Surrogate-model predictions

Re(0001) on a Ta2B(101) substrate
functional: ML-estimated r2SCAN+rVV10
remark: this method has passed no lab check, and failed one on pairs that react
work of separation: 5.1 J/m²

ThP(100)/K2Te(110) interface
functional: ML-estimated r2SCAN+rVV10
remark: this method failed a lab check: work of separation
work of separation: 0.5 J/m²

Pr2O2Te(103)/ZnTe(110) interface
functional: ML-estimated r2SCAN+rVV10
work of separation: 0.5 J/m²

P6/mmm TiB2(0001) on Fm-3m Au(111)
functional: ML-estimated r2SCAN+rVV10
work of separation: 4.7 J/m²

Y5Ge3(10-10)/FeAl3Si2(110) interface
functional: ML-estimated r2SCAN+rVV10
work of separation: 2.5 J/m²

hexagonal ZnS(0001)A/ThO2(111) interface
functional: ML-estimated r2SCAN+rVV10
work of separation: 0.3 J/m²

hexagonal CdS(11-20)/YN(100) interface
functional: ML-estimated r2SCAN+rVV10
work of separation: 0.7 J/m²

PbI2(0001)/SrF2(111) interface
functional: ML-estimated r2SCAN+rVV10
work of separation: 0.2 J/m²

TiAl(001)/Ru(0001) interface
functional: ML-estimated r2SCAN+rVV10
work of separation: 5.7 J/m²

Ca2Si(001)/Zr3GeO8(001) interface
functional: ML-estimated r2SCAN+rVV10
work of separation: 1.6 J/m²

Pd2Si(10-10)/BiPO4(10-10) interface
functional: ML-estimated r2SCAN+rVV10
remark: this method failed a lab check: work of separation
work of separation: 1.1 J/m²

Li2S(110)/NaCl(110) interface
functional: ML-estimated r2SCAN+rVV10
work of separation: 0.8 J/m²

InSb(100)/BeO2H2(001) interface
functional: ML-estimated r2SCAN+rVV10
work of separation: 0.4 J/m²

TiSe2(0001)/Zr5Te6(10-10) interface
functional: ML-estimated r2SCAN+rVV10
work of separation: 0.3 J/m²

Nb3Sn(110)/AgInTe2(110) interface
functional: ML-estimated r2SCAN+rVV10
remark: this method failed a lab check: work of separation
work of separation: 2.4 J/m²

ScRh3(100)/SrN6(001) interface
functional: ML-estimated r2SCAN+rVV10
remark: this method failed a lab check: work of separation
work of separation: 1.2 J/m²

Fm-3m CeO2(110) on I-42d CuGaS2(110)
functional: ML-estimated r2SCAN+rVV10
work of separation: 1.3 J/m²

NbP(103)/LuRh2(110) interface
functional: ML-estimated r2SCAN+rVV10
work of separation: 3.5 J/m²

ScGe2(010)/NaInS2(10-14) interface
functional: ML-estimated r2SCAN+rVV10
remark: this method failed a lab check: work of separation
work of separation: 1.5 J/m²

CaTi2O4(010)/BaPd(111) interface
functional: ML-estimated r2SCAN+rVV10
work of separation: 1.5 J/m²

Mo3Si(100)/Ta2Se3(10-1) interface
functional: ML-estimated r2SCAN+rVV10
work of separation: 1.8 J/m²

Mo3Te4(10-11)/Mo(100) interface
functional: ML-estimated r2SCAN+rVV10
work of separation: 2.8 J/m²

NbRh3(100)/NdPt2(100) interface
functional: ML-estimated r2SCAN+rVV10
work of separation: 4.3 J/m²

Pmn21 Ag3PSe4(010) on F-43m AlAs(111)A
functional: ML-estimated r2SCAN+rVV10
work of separation: 1 J/m²